Estimated by a model fitted to DFT

Crystal & Space group & Case & Theory & Migration barrier [eV] \\
\hline
stannic oxide & P4$_{2}$/mnm & diffusion of the Fe$_\text{Sn}$-Va$_\text{Sn}$ complex, rutile, charge state -4 & ML-r2SCAN & 2.64 \\
carborundum & F$\bar{4}$3m & vacancy-mediated vanadium diffusion on the Si sublattice, 3C, charge state +2 & ML-predicted r2SCAN & 5.02 \\
titania & I4$_{1}$/amd & Au diffusing interstitially, anatase, charge state +2 & ML-estimated HSE06 & 1.4 \\
gallium(III) phosphide & F$\bar{4}$3m & diffusion of the Hf$_\text{Ga}$-Va$_\text{Ga}$ complex, zinc-blende, charge state -2 & ML-predicted HSE06 & 2.17 \\
zirconium orthosilicate & I4$_{1}$/amd & In diffusing interstitially, zircon-type, charge state +1 & estimated r2SCAN & 0.18 \\
indium sesquioxide & Ia$\bar{3}$ & Fe diffusing interstitially, bixbyite, charge state +1 & estimated HSE06 & 0.59 \\
beryllia & P6$_{3}$mc & Pt diffusing interstitially, wurtzite, charge state 0 & estimated r2SCAN & 1.11 \\
aluminium arsenide & F$\bar{4}$3m & Ar diffusing interstitially, zinc-blende, charge state 0 & estimated HSE06 & 1.2 \\
gallium(III) antimonide & F$\bar{4}$3m & diffusion of the Ge$_\text{Ga}$-Va$_\text{Ga}$ complex, zinc-blende, charge state +2 & ML-r2SCAN & 1.83 \\
aluminium nitride & P6$_{3}$mc & diffusion of the S$_\text{N}$-Va$_\text{N}$ complex, wurtzite, charge state 0 & estimated r2SCAN & 5.1 \\
hafnium dioxide & P2$_{1}$/c & diffusion of the Br$_\text{O}$-Va$_\text{O}$ complex, monoclinic, charge state +1 & ML-predicted r2SCAN & 2.95 \\
carbon & Fd$\bar{3}$m & Sb diffusing interstitially, diamond-cubic, charge state +1 & estimated r2SCAN & 5.73 \\